Surrogate-model predictions

LaCuO<sub>3</sub>(01-12) [R-3c] with a La(100) [Fm-3m] overlayer was studied in ML-estimated r²SCAN+rVV10, where its work of separation (WoS) equals 7 J/m^2.
Within ML-estimated r²SCAN+rVV10, Si<sub>3</sub>Ge(112) [P-4m2] [diamond structure (110)] with a Ru<sub>2</sub>Si(001) [Pnma] overlayer (remark: this method failed a lab check: work of separation) is found to have a work of separation (WoS) of 3.83 J/m^2.